These calculated values have been blurred a little, so none is exact

The F_O-V_O complex in HfO2 [Pca21] was studied in approximate HSE06, where its ε(-1/-3) − E_V equals 5.76 eV. Sc on the Si sublattice in the first coordination shell of one Sc atom in place of a host Si atom in 4H-SiC was studied in approximate HSE06, where its ε(0/-1) − E_V equals 0.26 eV. Hf on Al's site next to La on Al's site in corundum (Al2O3) was studied in approximate HSE06 (remark: Hf_Al–La_Al(+3) may not be converged), where its energy of the +3/+2 transition above the valence band top equals 0.11 eV.